Surrogate-model predictions

According to estimated r²SCAN+rVV10, the rhombohedral potassium bromate (11-20)/orthorhombic SrCaSi(001) interface has a work of separation of 1.28 J m-2. According to estimated r²SCAN+rVV10, the cubic sodium selenide (110)/rock-salt potassium iodide (100) interface has a work of separation of 0.23 J m-2. According to estimated r²SCAN+rVV10, the CsCl-type HoHg(111)/orthorhombic germanium selenide (100) interface (remark: this method failed a lab check: work of separation) has a work of separation of 2.14 J m-2. At the estimated r²SCAN+rVV10 level, the tetragonal pentamolybdenum trisilicide (101)/cubic LaCd(111) interface shows a work of separation of 2.93 J m-2.